Estimates, from a fitted model

For each compound: ML-estimated ion-clamped dielectric constant; ML-estimated incompressibility [GPa]
Mg₃Ga₂Sb₄ | 13.1 43.4
RbCl₀.₀₁Br₀.₉₉ | 2.31 14.2
LiMgCl₃ | 2.78 31.1
CuAg₂SiSe₃O | 7.1 45.5
Rb6Sc2TcCl16 | 2.84 16.4
Tb₂Yb₂Co₂Sn₂O₁₃ | 4.48 176
In₀.₇₆Ga₀.₂₄Sb | 15.0 48.7
Sm₂Hf₃N₆ | 8.2 183